Estimated by a model fitted to DFT

Crystal  Method  Remark  Work of separation [J/m²]
ScPtSb(110)/cubic ZrO₂(110) stack  ML-predicted r2SCAN+rVV10  -  1.61
Pt₂Si(100)/BaCu₂O₂(100) stack  ML-predicted r2SCAN+rVV10  this method failed a lab check: work of separation  1.49